According to ML-r2SCAN+rVV10 with HSE06 band edges, Pt2Si (100) on RbN3 (001) (remark: this method failed a lab check) has an electron barrier of 3.37 eV.

According to ML-r2SCAN+rVV10 with HSE06 band edges, Pm-3m HfRu(110) on I4/mmm Ba4As2O(001) (remark: this method failed a lab check) has an electron barrier of -0.12 eV.

At the ML-r2SCAN+rVV10 with HSE06 band edges level, Hf (0001) on BaMgF4 (010) (remark: this method failed a lab check) shows an electron barrier of 1.91 eV.

At the ML-r2SCAN+rVV10 with HSE06 band edges level, Ta5N6 (10-10) on Rh2O3 (100) (remark: this method failed a lab check) shows an electron barrier of 0.90 eV.

According to ML-r2SCAN+rVV10 with HSE06 band edges, TiW (110) [bcc (110)] on BeTe (110) (remark: this method failed a lab check) has an electron barrier of 0.96 eV.

At the ML-r2SCAN+rVV10 with HSE06 band edges level, P4/mmm MnIr(110) on F-43m BN(110) (remark: this method failed a lab check) shows an electron barrier of 3.27 eV.

At the ML-r2SCAN+rVV10 with HSE06 band edges level, Ag (110) on RuGa2 (111) (remark: this method failed a lab check) shows an electron barrier of 0.90 eV.

At the ML-r2SCAN+rVV10 with HSE06 band edges level, NiAs (10-10) on hexagonal CdSe (10-10) (remark: this method failed a lab check) shows an electron barrier of 0.30 eV.

According to ML-r2SCAN+rVV10 with HSE06 band edges, HoTl (100) on BaZrN2 (001) (remark: this method failed a lab check; 4f levels left out) has an electron barrier of -0.09 eV.

According to ML-r2SCAN+rVV10 with HSE06 band edges, Cu (111) on K2PdCl6 (100) (remark: this method failed a lab check) has an electron barrier of 0.50 eV.

At the ML-r2SCAN+rVV10 with HSE06 band edges level, MgAg (110) on Ba3P14 (010), fit 3 (remark: this method failed a lab check) shows an electron barrier of 0.71 eV.

At the ML-r2SCAN+rVV10 with HSE06 band edges level, YPt3 (100) on rhombohedral InSe (0001), fit 2 (remark: this method failed a lab check) shows an electron barrier of 0.36 eV.